Note: every value here is a machine-learned estimate of the named method's result; none was calculated or measured. Some random noise has been added.

With exchange and correlation described by ML-estimated HSE06, the trapping energy (energy released when the neutral cluster binds one more neutral interstitial) for Si (Fd-3m) containing a single W interstitial attached to a vacancy decorated with two Bi on adjacent substitutional sites is 2.18 eV.
For the relaxed work of separation of an interface holding a sheet density of 9.6e14 S atoms per cm² between Sc(0001) and In2O3(110) (bixbyite structure) (remark: this method failed a lab check: a work of adhesion's change between two substrates), ML-estimated r2SCAN+rVV10 yields 5.3 J/m2.
Method: ML-estimated r2SCAN; property: film-substrate work of separation (including relaxation, with the impurity remaining on the surface where it is more stable); structure: Cu(001)/SnO(001) (litharge structure) with 1.0e15 Ti atoms per square centimetre between film and substrate (remark: not checked against measurements); value: 1.6 J/m2.
The ML-estimated r2SCAN prediction for the film-substrate work of separation (including relaxation, with the impurity remaining on the surface where it is more stable) of Sr-ended cubic perovskite-type SrVO3(001) coated with In(101), with 1.1e15 atoms/cm² of C at the boundary (remark: not checked against measurements) is 0.64 J/m2.
When a single As atom replacing Si at the interface that Si(110) forms with CaSi (CrB type) (remark: an idealized interface) is treated with ML-estimated r2SCAN, the interfacial segregation energy is -1.0 eV.
Evaluating the interface segregation energy (referenced to the dopant inside the semiconductor, negative if the best interface site attracts it) for a substitutional P atom at the interface that Si(111) forms with IrGa (remark: an idealized interface) with ML-estimated r2SCAN gives -1.7 eV.
Entry for a single BC3V defect in Ge: ML-estimated HSE06 total neutral-cluster binding energy = 0.9 eV.
Entry for the TiN(001)/TiSi-ended Ti5Si3(0001) (Mn5Si3 structure) boundary decorated with an amount of Cl equivalent to 2/3 ML (remark: this method has passed no lab check, and failed one on pairs that react): ML-estimated r2SCAN+rVV10 interfacial work of separation (both surfaces relaxed, impurity retained by the one that binds it more strongly) = about 1.78 J/m².
At the ML-estimated HSE06 level, the binding energy for substitutional Si on the Ge site immediately neighbouring an extra H atom between lattice sites in Ge (Fd-3m) (remark: all defects neutral) is about 0.57 eV.
We report the ML-estimated r2SCAN segregation energy for a single Co interstitial at the Si(001) face beneath a layer of amorphous Hf0.6Mg0.4O1.6 (remark: an idealized interface; a learned potential made the glass) as about -0.1 eV.
The ML-estimated HSE06 result for the neutral-state binding energy of Bi substituting for Sn with Au at an interstitial site as its nearest neighbour in rutile SnO2 is 1.2 eV.
As for the Bi(0001)/anti-rutile-type Ti2N(101) interface with 7.9e14 F atoms per square centimetre (remark: this method has passed no lab check, and failed one on pairs that react), the relaxed film-substrate work of separation with ML-estimated r2SCAN+rVV10 comes out at about 0.3 J/m2.
In the ML-estimated HSE06 description of a defect pair in SiGe, ordered as zinc blende (the real alloy is random) with an interstitial Pt atom next to substitutional S on the Ge site, the pair binding strength (energy by which the neutral pair lies below its separate neutral constituents) is 1.6 eV.
Based on ML-estimated HSE06, the interstitial-to-cluster binding energy for an interstitial Mn atom held at the dopant-decorated vacancy SV in Si (Fd-3m) (remark: all defects neutral) is estimated at 3.1 eV.
Using ML-estimated HSE06, we find that the defect binding energy (pair and separate parts all uncharged, positive means bound) for the N-on-Si substitution as a nearest neighbour of a single Sc atom replacing Ge in SiGe, ordered as zinc blende (the real alloy is random) is about 3.0 eV.
